Task: estimate the ML-r²SCAN+rVV10 result for hexagonal Ba4Ta2O9(0001) on top of rhombohedral TlErS2(0001) (remark: this method failed a lab check).
Answer: work of separation 0.70 J/m²

Task: estimate the ML-r²SCAN+rVV10 result for orthorhombic PtGe(001) on top of face-centered cubic Au(100) (remark: this method failed a lab check).
Answer: work of separation 2.11 J/m²

Q: What does ML-r²SCAN+rVV10 give for cubic TiCoSb(110) on top of face-centered cubic Au(100), lattice match 3 (remark: this method failed a lab check)?
A: The work of separation is 2.68 J/m².

Task: estimate the ML-r²SCAN+rVV10 result for tetragonal MoO2(101) on top of rhombohedral Ca2AsI(0001) (remark: this method failed a lab check).
Answer: work of separation 0.30 J/m²

Task: estimate the ML-r²SCAN+rVV10 result for cubic SrCl2(111) on top of tetragonal TlAlF4(001) (remark: this method failed a lab check).
Answer: work of separation 0.16 J/m²

Task: estimate the ML-r²SCAN+rVV10 result for orthorhombic Ag3PS4(100) on top of M-LiTa3O8(110) (remark: this method failed a lab check).
Answer: work of separation 0.49 J/m²

Q: What does ML-r²SCAN+rVV10 give for body-centered cubic Li(100) on top of rhombohedral LaCuO2(11-20) (remark: this method failed a lab check)?
A: The work of separation is 1.18 J/m².

Q: What does ML-r²SCAN+rVV10 give for trigonal MgI2(0001) on top of cubic InP(111)A, lattice match 3 (remark: this method failed a lab check)?
A: The work of separation is 0.29 J/m².

Task: estimate the ML-r²SCAN+rVV10 result for trigonal La2O2S(0001) on top of tetragonal BaTiO3(100), lattice match 3 (remark: this method failed a lab check).
Answer: work of separation 1.53 J/m²

Task: estimate the ML-r²SCAN+rVV10 result for P-6m2 WC(11-20) on P-3m1 MgO2H2(0001) (remark: this method failed a lab check).
Answer: work of separation 0.87 J/m²

Task: estimate the ML-r²SCAN+rVV10 result for P42/mnm RuO2(100) on F-43m BeS(111)B, fit 2 (remark: this method failed a lab check).
Answer: work of separation 1.30 J/m²

Q: What does ML-r²SCAN+rVV10 give for I4/mmm Ca4Sb2O(001) on Cc Cu2GeSe3(010) (remark: this method failed a lab check)?
A: The work of separation is 0.67 J/m².

Task: estimate the ML-r²SCAN+rVV10 result for trigonal TiTe2(0001) on top of hexagonal Si3N4(10-10) (remark: this method failed a lab check).
Answer: work of separation 0.51 J/m²

Q: What does ML-r²SCAN+rVV10 give for rhombohedral CuRhO2(01-12) on top of cubic HfC(100) (remark: this method failed a lab check)?
A: The work of separation is 2.10 J/m².

Q: What does ML-r²SCAN+rVV10 give for cubic HfB12(110) on top of cubic TiC(100) (remark: this method failed a lab check)?
A: The work of separation is 3.16 J/m².

Task: estimate the ML-r²SCAN+rVV10 result for SiO2(100) (P41212) on top of rhombohedral KTbS2(10-14) (remark: this method failed a lab check).
Answer: work of separation 1.51 J/m²

Task: estimate the ML-r²SCAN+rVV10 result for high-temperature BaSiO3(001) on top of cubic Rb2PtCl6(111) (remark: this method failed a lab check).
Answer: work of separation 0.35 J/m²

Q: What does ML-r²SCAN+rVV10 give for cubic Laves phase YRh2(100) on top of orthorhombic Si2N2O(110), lattice match 2 (remark: this method failed a lab check)?
A: The work of separation is 2.79 J/m².

Q: What does ML-r²SCAN+rVV10 give for B2 LiTl(110) on top of cubic ZnAl2O4(111) (remark: this method failed a lab check)?
A: The work of separation is 2.46 J/m².

Task: estimate the ML-r²SCAN+rVV10 result for SiO2(100) (P41212) on top of trigonal ZnCl2(0001) (remark: this method failed a lab check).
Answer: work of separation 0.61 J/m²

Task: estimate the ML-r²SCAN+rVV10 result for orthorhombic LaYO3(100) on top of tetragonal XeF2(101), lattice match 3 (remark: this method failed a lab check).
Answer: work of separation 1.31 J/m²

Q: What does ML-r²SCAN+rVV10 give for R-3m KLuS2(10-14) on Pn-3m Cu2O(110) (remark: this method failed a lab check)?
A: The work of separation is 1.36 J/m².

Q: What does ML-r²SCAN+rVV10 give for orthorhombic BaSiN2(010) on top of WC-type ZrTe(11-20), lattice match 3 (remark: this method failed a lab check)?
A: The work of separation is 0.58 J/m².

Task: estimate the ML-r²SCAN+rVV10 result for Pnma NiSi(011) on P63/mmc MnTe(10-12) (remark: this method failed a lab check).
Answer: work of separation 1.29 J/m²